Estimated by a model fitted to DFT

HfS2 (0001) (P-3m1)/Cu2CdGeTe4 (001) (I-42m) stack; surrogate r²SCAN+rVV10; interfacial work of separation: 0.3 J/m^2
Cmcm CaAg(001) on P63/mmc ScTe(10-13); surrogate r²SCAN+rVV10; interfacial work of separation: 1.5 J/m^2
SnO2 (110) (P4_2/mnm)/YPtSb (110) (F-43m) stack; surrogate r²SCAN+rVV10; interfacial work of separation: 2 J/m^2
YGe3 (010) (Cmcm)/CaS (100) (Fm-3m) stack; surrogate r²SCAN+rVV10 (remark: this method failed a lab check: work of separation); interfacial work of separation: 1.5 J/m^2
KCl (100) (Fm-3m)/Xe (100) (Fm-3m) stack; surrogate r²SCAN+rVV10; interfacial work of separation: 0.1 J/m^2
Pb (100) (Fm-3m)/FePt (100) (P4/mmm) stack; surrogate r²SCAN+rVV10; interfacial work of separation: 2.3 J/m^2
Cu3Al (100) (Pmmn)/MgCN2 (01-12) (R-3m) stack; surrogate r²SCAN+rVV10 (remark: this method failed a lab check: work of separation); interfacial work of separation: 0.5 J/m^2
brookite-structured TiO2 (110)–La (001) interface; surrogate r²SCAN+rVV10 (remark: this method failed a lab check: a work of adhesion's change between two substrates); interfacial work of separation: 2.2 J/m^2
La (100) (Fm-3m)/LaNbO4 (110) (C2/c) stack; surrogate r²SCAN+rVV10 (remark: this method failed a lab check: work of separation); interfacial work of separation: 1.2 J/m^2
BaZrO3 (100) (Pm-3m)/RbHoS2 (0001) (R-3m) stack; surrogate r²SCAN+rVV10; interfacial work of separation: 0.4 J/m^2
HfSe3 (101) (P2_1/m)/Rb2Se3 (010) (Cmc2_1) stack; surrogate r²SCAN+rVV10; interfacial work of separation: 0.3 J/m^2
ZrSi2 (010) (Cmcm)/YNi2 (111) (Fd-3m) stack; surrogate r²SCAN+rVV10; interfacial work of separation: 3.8 J/m^2
SrZnO2 (001) (Pnma)/Sr3V2O8 (0001) (R-3m) stack; surrogate r²SCAN+rVV10; interfacial work of separation: 1.1 J/m^2
Pm-3m PdCu3(110) on F-43m TaRuSb(110); surrogate r²SCAN+rVV10 (remark: this method failed a lab check: work of separation); interfacial work of separation: 3.3 J/m^2
Co2MnSi (111) (Fm-3m)/La2O3 (0001) (P-3m1) stack; surrogate r²SCAN+rVV10 (remark: this method failed a lab check: work of separation); interfacial work of separation: 2.2 J/m^2
TiGe2 (001) (Fddd)/SnO2 (101) (P4_2/mnm) stack; surrogate r²SCAN+rVV10 (remark: this method failed a lab check: work of separation); interfacial work of separation: 2.2 J/m^2
CoGe (110) (C2/m)/Nb2Se9 (001) (P-1) stack; surrogate r²SCAN+rVV10 (remark: this method failed a lab check: work of separation); interfacial work of separation: 1.3 J/m^2
NiAl (110) (Pm-3m)/HoS (100) (Fm-3m) stack; surrogate r²SCAN+rVV10; interfacial work of separation: 1.6 J/m^2
Ni (100) (Fm-3m)/ZnF2 (100) (P4_2/mnm) stack; surrogate r²SCAN+rVV10 (remark: this method failed a lab check: work of separation); interfacial work of separation: 1 J/m^2
HfMo2 (100) (Fd-3m)/SrMg (100) (Pm-3m) stack; surrogate r²SCAN+rVV10; interfacial work of separation: 2.8 J/m^2
Fm-3m Co2FeAl(111) on Cmcm BaZnOS(011); surrogate r²SCAN+rVV10 (remark: this method failed a lab check: work of separation); interfacial work of separation: 1.5 J/m^2
YB2 (10-10) (P6/mmm)/BaSe (100) (Fm-3m) stack; surrogate r²SCAN+rVV10 (remark: this method failed a lab check: work of separation); interfacial work of separation: 1.1 J/m^2
CoPt (001) (P4/mmm)/LiZn (111) (Fd-3m) stack; surrogate r²SCAN+rVV10; interfacial work of separation: 3.3 J/m^2
In (001) (I4/mmm)/NbC (100) (Fm-3m) stack; surrogate r²SCAN+rVV10; interfacial work of separation: 1.2 J/m^2
Al (100) (Fm-3m)/MnPd (110) (P4/mmm) stack; surrogate r²SCAN+rVV10; interfacial work of separation: 3.3 J/m^2
Mo3Ge (100) (Pm-3n)/ZnTiO3 (10-14) (R-3) stack; surrogate r²SCAN+rVV10 (remark: this method failed a lab check: work of separation); interfacial work of separation: 1.7 J/m^2
Sc5Si3 (10-10) (P6_3/mcm)/SrPd2 (110) (Fd-3m) stack; surrogate r²SCAN+rVV10; interfacial work of separation: 3.3 J/m^2
Os(0001) on HfSi2(111) (C49 structure); surrogate r²SCAN+rVV10 (remark: this method has passed no lab check, and failed one on pairs that react); interfacial work of separation: 4.5 J/m^2
P6/mmm LaCu2(10-10) on Fm-3m SnTe(110); surrogate r²SCAN+rVV10 (remark: this method failed a lab check: work of separation); interfacial work of separation: 1.4 J/m^2
Hf3AlN (021) (Cmcm)/SrTl (110) (Pm-3m) stack; surrogate r²SCAN+rVV10; interfacial work of separation: 2 J/m^2
CuInS2 (110) (I-42d)/PtO2 (010) (Pnnm) stack; surrogate r²SCAN+rVV10; interfacial work of separation: 1.3 J/m^2
R32 Ni3Se2(10-11) on C2/m NbSb2(20-1); surrogate r²SCAN+rVV10; interfacial work of separation: 0.9 J/m^2